Surrogate-model predictions

Crystal; Method; Remark; Work of separation W_sep [J/m^2]
Cmcm HfSi₂ (010) grown on P4/nmm NdSF (001); ML-predicted r²SCAN+rVV10; this method failed a lab check: work of separation; 1.8
P6₃/mmc Mg (101̄1) grown on Cmce Ba₂PdF₆ (100); ML-predicted r²SCAN+rVV10; this method failed a lab check: work of separation; 1.2
Fm-3m NdSb(100) on Fd-3m YIr2(111); ML-predicted r²SCAN+rVV10; -; 2.3
I4₁/amd Sn (101) grown on Pm3̄m YbIn (100); ML-predicted r²SCAN+rVV10; -; 1.9
Cmc2₁ MoP₂ (010) grown on R3̄c Fe₂O₃ (011̄2); ML-predicted r²SCAN+rVV10; this method failed a lab check: work of separation; 1
P2₁/m Ir₄Si₅ (100) grown on P4/mmm MnPt (110); ML-predicted r²SCAN+rVV10; -; 3.3
Pm3̄m LaSn₃ (110) grown on Im3̄ IrSb₃ (110); ML-predicted r²SCAN+rVV10; this method failed a lab check: work of separation; 1.8
R3m CsGeI3(11-20) on P41212 SiO2(100); ML-predicted r²SCAN+rVV10; -; 1.4
I4/mcm V₅Si₃ (100) grown on Fm3̄m TaC (100); ML-predicted r²SCAN+rVV10; -; 3.2
P6₃/mmc Be (0001) grown on Pm3̄m KZnF₃ (110); ML-predicted r²SCAN+rVV10; this method failed a lab check: work of separation; 0.7
Fm3̄m KBr (100) grown on P4₂/m PdS (001); ML-predicted r²SCAN+rVV10; -; 0.5
Fm-3m VN(100) on Fd-3m Fe3O4(100); ML-predicted r²SCAN+rVV10; -; 3
Cmcm ZrSi (111) grown on Fm3̄m Ir (100); ML-predicted r²SCAN+rVV10; -; 4.9
P63/mmc MoS2(0001) on I-42d ZnSiAs2(101); ML-predicted r²SCAN+rVV10; -; 0.2
P2₁3 PdGa (100) grown on Pbcn MgNb₂O₆ (010); ML-predicted r²SCAN+rVV10; this method failed a lab check: work of separation; 1.1
P6₃/mmc ZrNi₃ (101̄1) grown on R3̄m RbLuO₂ (101̄4); ML-predicted r²SCAN+rVV10; this method failed a lab check: work of separation; 1.1
Fm3̄m ThGe (100) grown on I4₁/amd YSi₂ (001); ML-predicted r²SCAN+rVV10; -; 1.9
I4₁/amd Mo₂N (100) grown on P3̄m1 MgBr₂ (0001); ML-predicted r²SCAN+rVV10; this method failed a lab check: work of separation; 0.4
ZrSi₂ (001) (C49 structure)/Ga (010) interface; ML-predicted r²SCAN+rVV10; this method has passed no lab check, and failed one on pairs that react; 2
Pm3̄n Nb₃Te (111) grown on P6₃mc Ru₇B₃ (0001); ML-predicted r²SCAN+rVV10; -; 5.3
P4₂/mnm IrO₂ (100) grown on Pcca BiGaO₃ (001); ML-predicted r²SCAN+rVV10; this method failed a lab check: work of separation; 1.6
P3̄1c Ti₃O (0001) grown on R3̄m PdCoO₂ (0001); ML-predicted r²SCAN+rVV10; -; 7.8
TiSi₂ (111) (C54 structure)/Pd (001) interface; ML-predicted r²SCAN+rVV10; this method has passed no lab check, and failed one on pairs that react; 4.3
BaO (001) (rock salt structure)/CuAu (101) interface; ML-predicted r²SCAN+rVV10; this method failed a lab check: a work of adhesion's change between two substrates; 0.9